Pd₂FeGe (Fm3̄m, #225) was studied in ML-r2SCAN, where its bulk modulus equals 165 GPa.
Within ML-r2SCAN, Ti₃Pd₅/O-terminated diamond (111) is found to have an interface energy of -5.50 J/m².
Within ML-r2SCAN, TlYMo₂O₈ (P4/nnc, #126) is found to have a static dielectric constant of 14.2.
Within ML-r²SCAN+rVV10, monolayer Bi₂Te₃ supported on RuAl (110) is found to have a unrelaxed work of separation of 2.33 J/m².
Within an ML model of a learned potential, amorphous Sb18Ge29Ga13Se40 is found to have a density of 5.04 g/cm³.
The (021) surface of K2ThF6 (C2/c) was studied in ML-r²SCAN+rVV10, where its ionization potential equals 7.94 eV.
Ba₈Rh₂Ir (C2/m, #12) was studied in ML-HSE06, where its estimated band gap equals 0.00 eV.
Within ML-r²SCAN+rVV10, bilayer SbHI2 (remark: this method failed a lab check) is found to have a work of separation of 0.212 J/m².
Pd alloyed with Sr (T = 900 K) was studied in ML-r2SCAN, where its free energy of segregation to grain boundaries equals -0.99 eV.
In₂GaN₃ (Cmc2₁, #36) was studied in ML-HSE06, where its estimated band gap equals 1.41 eV.
monolayer MoS₂ supported on PtTe was studied in ML-r²SCAN+rVV10 with HSE06 band edges (remark: this method failed a lab check), where its electron barrier equals 0.74 eV.
amorphous In54Ti34Al12 oxide was studied in ML-r²SCAN+rVV10 (remark: a learned potential made the glass), where its Young's modulus equals 115 GPa.
YNi₃/Ge (001) was studied in ML-r²SCAN with HSE06 band edges (remark: this method failed a lab check), where its electron barrier equals 0.29 eV.
Li on Ca's site in CaGeO3 (Pnma) (in the growth that favours it most) was studied in ML-r²SCAN with HSE06 band edges (remark: further charges may be stable), where its formation energy with Fermi level in mid gap equals 1.14 eV.
Pu₂Hg₆Se₃SCl₁₂ (I4̄m2, #119) was studied in ML-r²SCAN+rVV10, where its hole mass equals 5.1 m_e.
Within ML-HSE06 + spin-orbit coupling, In₀.₇₅Al₀.₂₅As₀.₃₁₂₅P₀.₁₂₅Sb₀.₅₆₂₅/CdTe (substrate: Hg₀.₂₅Cd₀.₇₅Te(001)) (remark: this method failed a lab check) is found to have a hole barrier from the first layer into the second of 0.50 eV.
Within ML-r²SCAN+U, Ca8Mn5MoO18 (Pbam) is found to have a formation energy of -2.71 eV per atom.
Ba₄Ca₅Zr₅Au₆ (I4mm, #107) was studied in ML-r2SCAN, where its plasma frequency equals 1.91 eV.
amorphous Sr₀.₈B₀.₂O₁.₁/4H-SiC was studied in ML-r²SCAN with hybrid band edges (remark: a learned potential made the glass; this method failed a lab check), where its electron barrier equals -0.34 eV.
Sr₂Ga₃Cu₂GePt₂ (I4mm, #107) was studied in ML-r2SCAN, where its plasma frequency equals 4.97 eV.
Within ML-r2SCAN, a (0 1 0)-oriented Pt₅Ge surface (C2/m, #12) is found to have a work function of 5.33 eV.
Bi₆HfO₈(PO₄)₂ (C2, #5) was studied in ML-r2SCAN (remark: without LO-TO splitting), where its highest zone-center phonon frequency equals 1067 cm⁻¹.
BaMg₂PtZn (I4mm, #107) was studied in ML-r2SCAN, where its plasma frequency equals 4.57 eV.
Within ML-r2SCAN, Co₂Fe₂P₂O₉ (Fmm2, #42) (at 300 kelvin) is found to have an isotopically pure lattice thermal conductivity of 3.05 W/(m K).